Predictions of a model fitted to DFT (not first-principles results).

[ML-r2SCAN+rVV10] C2H4K2N2O5 [P2_1/c]: me* = 11 mₑ
[ML-HSE06 with spin-orbit coupling where it matters, over all directions] gadolinium indium tin oxide GdInSn2O7 [P2_1/m]: me* = 0.3 mₑ